Properties predicted by machine learning for real and hypothetical materials.

When LiNa2RbF4 [Cmcm, no. 63] is calculated with ML-DFT-r2SCAN, the low-frequency dielectric constant is 6.00.
We ran ML-DFT-r2SCAN on TiSrTeO6 [P-1, no. 2] and found that its low-frequency dielectric constant is 12.5.
We ran ML-DFT-r2SCAN on BiGaAl3P3 [I-42d, no. 122] and found that its low-frequency dielectric constant is 11.8.
When Ca4BeSe5 [I-4] is calculated with ML-r²SCAN and r²SCAN+rVV10, the low-frequency dielectric constant is 7.5.
We ran ML-r²SCANh on Ti10BaK2O22 [Cm, no. 8] and found that its low-frequency dielectric constant is 32.8.
When alpha-W2YKO8 is calculated with ML-DFT-r2SCAN, the low-frequency dielectric constant is 13.0.
We ran ML-r²SCAN and r²SCAN+rVV10 on Ca6Ba3As2P4 [P-3m1, no. 164] and found that its low-frequency dielectric constant is 15.7.
We ran ML-r²SCAN and r²SCAN+rVV10 on SnCs2F4 [Cmcm, no. 63] and found that its low-frequency dielectric constant is 12.0.
When Al4Si3O12 [C2/m, no. 12] is calculated with ML-r²SCAN and HSE06, the low-frequency dielectric constant is 7.6.
We ran ML-r²SCAN+rVV10 and HSE06 on BeGa2Ag2PbS7 [P3] and found that its low-frequency dielectric constant is 11.8.
We ran ML-DFT-r2SCAN on Be12Mg9Na4N12O7 [P21, no. 4] and found that its low-frequency dielectric constant is 10.8.
When Gd2MnCr3NiO14 [P21/c] is calculated with ML-r²SCAN+U and PBEsol+U, the low-frequency dielectric constant is 11.7.
When AlSr3Sb3 [Cmce, no. 64] is calculated with ML-r²SCAN and r²SCAN+rVV10, the low-frequency dielectric constant is 15.9.
When CN6 [C2, no. 5] is calculated with ML-DFT-r2SCAN, the low-frequency dielectric constant is 3.62.
When NiCu2O4 [I41/a, no. 88] is calculated with ML-r²SCAN+U and HSE06, the low-frequency dielectric constant is 12.7.
When Tb(SeO4)F [Pnma] is calculated with ML-r²SCAN and HSE06, the low-frequency dielectric constant is 7.6.
When Ca4Sc6O12S [I-43m] is calculated with ML-DFT-r2SCAN, the low-frequency dielectric constant is 15.1.
When Mo2ZnO7 [C2/c, no. 15] is calculated with ML-DFT-r2SCAN, the low-frequency dielectric constant is 11.7.
We ran ML-r²SCAN+U and HSE06 on Ca4Mn2Bi2MoO15 [P21/m] and found that its low-frequency dielectric constant is 27.4.
We ran ML-r²SCAN and HSE06 on Mn8SeS7 [P63/mmc, no. 194] and found that its low-frequency dielectric constant is 17.9.
When MoCrO6 [P21/c, no. 14] is calculated with ML-DFT-r2SCAN, the low-frequency dielectric constant is 11.4.
We ran ML-r²SCAN and HSE06 on Ca2K2Ge2O7 [P-31m, no. 162] and found that its low-frequency dielectric constant is 9.4.
When Ca6P3N [R-3, no. 148] is calculated with ML-r²SCAN and r²SCAN+rVV10, the low-frequency dielectric constant is 11.5.
When Pb4NaRb3 [Cmcm, no. 63] is calculated with ML-DFT-r2SCAN, the low-frequency dielectric constant is 16.2.
When KInSe2 [I-42d] is calculated with ML-r²SCAN+rVV10, the low-frequency dielectric constant is 9.3.
We ran ML-DFT-r2SCAN on AgKO2 [Cmcm, no. 63] and found that its low-frequency dielectric constant is 6.6.
When Lu2Ge2O7 [Fd-3m, no. 227] is calculated with ML-r²SCAN+U and HSE06, the low-frequency dielectric constant is 17.6.
When ThBi2PbSi3O12 [P213, no. 198] is calculated with ML-DFT-r2SCAN, the low-frequency dielectric constant is 22.6.
We ran ML-r²SCANh on In2CaSe4 [Fddd, no. 70] and found that its low-frequency dielectric constant is 13.1.
When Zr3Hf2SiO12 [C2/c, no. 15] is calculated with ML-PBE0, the low-frequency dielectric constant is 22.3.
When BaBi6O4(PO4)4 [P-1] is calculated with ML-DFT-r2SCAN, the low-frequency dielectric constant is 33.6.
When Ti2ZrO6 [C2/c] is calculated with ML-r²SCANh, the low-frequency dielectric constant is 31.8.